Approximate values: calculated results with some random noise added.

Approximate DFT (r2SCAN) | platinum in palladium at 500 K | E_seg at the most stable site | about -0.06 eV
This section concerns Sb(i) migration in ordered ferroelectric HZO (Pc, q = +5) (remark: The r2SCAN search in the smaller supercell gave a path whose top lies 0.3 eV above this path's highest saddle in that same cell; In r2SCAN the search met a form with two or more host atoms on other elements' sites, 2.4 eV under the path's top), whose migration barrier in the (0 1 0) plane in approximate DFT (r2SCAN) is 3.4 eV.
Turning to a NaLuS2 (10-14) (R-3m)/NaTmS2 (10-14) (R-3m) heterostructure (remark: 4f levels left out), the approximate r2SCAN+rVV10 with HSE06 band edges conduction band offset Ec(film) − Ec(substrate) amounts to about 1.0 eV.
With exchange and correlation described by approximate r2SCAN+rVV10 with HSE06 band edges, the Schottky barrier height for holes for Zr5Al3C (10-10) (P63/mcm) on a Ca3SnO (110) (Pm-3m) substrate (remark: this method failed a lab check: a barrier's change between two metals on one substrate) is about -0.33 eV.
The approximate r2SCAN+rVV10 value of the work of separation (WoS) for CuZn (110)/AlF3 (01−12) (remark: this method failed a lab check: a work of adhesion's change between two substrates) is 0.9 J/m2.
The partition energy ΔE_part (in Ge relative to in Si) that approximate hybrid DFT (HSE06) assigns to F as an interstitial at the interface of Ge on Si(001) (1.69×10¹⁴ per cm²) is 0.01 eV.
With approximate r2SCAN with HSE06 band edges, the Schottky barrier height for electrons for La5Si3 on Si(001), with segregated Pd (remark: this method failed its lab check) is about 0.45 eV.
If approximate hybrid DFT (HSE06) is used for the complex formed by substitutional sulfur on the oxygen site and interstitial lithium in β-gallium oxide (C2/m), the resulting metastable (3+/2+) level relative to the valence band maximum is about 2.0 eV.
Estimated (2-/4-) level's depth below the conduction band minimum for Ge on Zr's site next to Sr on Zr's site in monoclinic ZrO2 (P21/c) (approximate hybrid DFT (HSE06)): 1.4 eV.
